Values estimated by a neural network (not simulated directly).

Calculations on YbKCl₃ [Pm-3m] with ML-DFT-HSE06 yield an index of refraction (n) of 1.639.
Calculations on MgPt2O6 [P-31m] with ML-DFT-r2SCAN yield a smallest intraband plasma frequency of 1.22 eV.
With ML-r2SCAN+rVV10, we obtain for Zn₃Rb₂SiP₄ [C222] (for T = 300 K) a percentage contribution of tunneling to thermal conductivity of 5.8.
Calculations on Y₈H₂₀C₈SO₃ [R-3] with ML-DFT-r2SCAN yield a vibrational free energy at 200 K of 163.2 meV per atom.
Calculations on SiV₄S₈ [I-4m2] with ML-DFT-r2SCAN yield a predicted band gap volume deformation potential of 1.35 eV.
With ML-DFT-r2SCAN, we obtain for AlMoZr₁₄ [P4/mmm] an intensity reflection coefficient at 633 nm of 60.8 %.
Calculations on RhZr₆Ca₄RbO₈ [Cmmm] with ML-DFT-r2SCAN yield a stiffness coefficient c66 of 55.4 GPa.
Calculations on the Si₀.₉₀₆₂₅Sn₀.₀₉₃₇₅/Hg₀.₃₁₂₅Zn₀.₆₈₇₅Se heterojunction, coherently strained to (110)-oriented In₀.₇₅Ga₀.₂₅P with ML-HSE06 with spin–orbit coupling yield a predicted band gap E_g of Hg₀.₃₁₂₅Zn₀.₆₈₇₅Se of 1.26 eV.
Calculations on Cu₃Li₂Si [R-3m] with ML-DFT-r2SCAN yield an intensity reflection coefficient at 650 nm of 67.1 %.
With ML-DFT-r2SCAN, we obtain for Al₁₃Ni₂ [P-1] a dip reflectance of 73.0 %.
With ML-DFT-r2SCAN, we obtain for AlPtNiSc [F-43m] an atomisation energy per atom including spin-orbit effects of 5.25 eV per atom.
Calculations on Pd₁₄MgZr [P4/mmm] with ML-DFT-r2SCAN yield a localized surface plasmon resonance quality factor −ε_1/ε_2 at 633 nm of 0.40.
Calculations on Sr2BaUO6 [P21/c] with ML-DFT-r2SCAN yield a B/G ratio of 2.40.
With ML-r2SCAN+rVV10, we obtain for amorphous Mg56Y44 oxide (remark: a learned potential made the glass) an avg. bond length of 2.160 Å.
Calculations on AlH₂P₃O₁₀·2H₂O [P2/c] with ML-r2SCAN+rVV10 yield a stiffness coefficient c11 of 74 GPa.
With ML-r2SCAN+rVV10, we obtain for TiSnO3 [P21/m] (at 300 K) a median mean free path of heat-carrying phonons of 15.1 nm.
With ML-DFT-r2SCAN, we obtain for Cr3Co3B4Sb2 [Cmmm] a lightness in the CIE L*a*b* color space of 76.7.
With ML-r2SCAN+rVV10 with HSE06 band edges, we obtain for the tetragonal Zr₂Ni(101)/cubic MgSe(100) interface (remark: this method failed a lab check) an E_F − E_v at the interface of 2.34 eV.
Calculations on CdSiTe₃ [P4₂/mnm] with ML-r2SCAN+rVV10 and r2SCAN yield a sum of infrared (IR) band intensities of 868 km/mol.
Calculations on Ba3Ir [Cmmm] with ML-r2SCAN+rVV10 yield a predicted E_gap with SO coupling of 0.00 eV.
Calculations on Ga₃Ni₈Ti₅ [Pm-3m] with ML-DFT-r2SCAN yield a smallest eigenvalue of the unscreened plasma frequency tensor of 3.10 eV.
Calculations on Ca₂SrGeO₅ [P4₂mc] with ML-DFT-r2SCAN yield a birefringence Δn of 0.018.
Calculations on SnIn2O4 [Ama2] with ML-DFT-r2SCAN yield a stiffness coefficient c12 of 67 GPa.
With ML-r2SCAN+U, we obtain for NiZnP₂O₇ [C2] a Debye temp. (from avg. phonon frequency) of 935 K.